amorphous Sc0.6Y0.4O1.5 on SiGe3 | ML-r2SCAN with hybrid band edges (remark: a learned potential made the glass; this method failed a lab check) | conduction band offset (CBO, barrier for electrons) 2.38 eV
Ta-Cr-Ir compound TaCrIr2 [P4/mmm] | ML-r²SCAN | shear modulus 140 GPa